An O substitutional on P in Sr3P4 in Fdd2 (in the growth that favours it most) was studied in ML-r²SCAN+rVV10 with HSE06 band edges (remark: further charges may be stable), where its formation energy with Fermi level in mid gap equals 1.88 eV.
Within ML-r²SCAN with HSE06 band edges, Cr on Na's site in Rb2NaAlSb2 in Ibam (in the growth that favours it most) (remark: further charges may be stable) is found to have a formation energy with Fermi level in mid gap of 0.74 eV.
Within ML-G0W0 with spin-orbit coupling, ZnSiAs2 in I-42d is found to have a predicted band gap of 1.84 eV.
Within ML-r2SCAN meta-GGA, the (031) surface of KRb8AuO in Cmcm is found to have a work function of 2.01 eV.